Estimates, from a fitted model

Columns: ML-estimated Young's modulus [GPa]; ML-estimated bulk modulus [GPa]; ML-estimated thermal conductivity [W/(cm K)]; ML-estimated highest Raman-active frequency [wavenumbers]; ML-estimated melting point [K]
B4As3P: 307, 154, 2.64, 781, 2100
Ni0.38Zn0.62: 146, 124, 0.86, 257, 1200
Zn4Bi6Se3S10: 55, 40.2, 0.0076, 313, 1100
Y2Lu3Br3O6: 92, 72, 0.0292, 662, 1900
Cr3Sb3Te7: 49.2, 37.1, 0.0114, 216, 1000
TiS0.0294N0.9506: 448, 296, 0.460, 594, 3100
YbAlCu2: 96, 87, 0.325, 292, 1100
YFe: 86, 72, 0.107, 217, 1400
Ti2V8C9P: 401, 240, 0.147, 777, 2500
Eu2AlSb3: 57, 39.7, 0.0146, 252, 1300
Ce3Zr2Sc3N2: 112, 81, 0.086, 439, 1600
Cd2Ge: 66, 59, 0.121, 144, 710
Ta0.8V0.2C: 505, 330, 0.258, 720, 3500
CaNi3S12Ti4 (Im-3, no. 204): 111, 86, 0.0145, 397, 1400
Dy6Ir2O9S3: 150, 144, 0.0293, 631, 2100
La0.75B5.86Tb0.25: 286, 173, 0.77, 1194, 2900
Te2Zr3: 87, 47.4, 0.103, 216, 2100
GdNb3O9: 178, 147, 0.0181, 896, 1800
SnPd5: 144, 167, 0.375, 205, 1500
Cr0.5Ru0.5: 269, 233, 0.259, 203, 2000
BaSrSi: 39.2, 29.1, 0.0097, 211, 1400
Ti7Fe6: 241, 178, 0.496, 302, 1700
ZrTiVPC4: 385, 224, 0.150, 798, 2500
Ti0.2688Nb0.0112Ta0.69V0.03C: 515, 313, 0.295, 716, 3500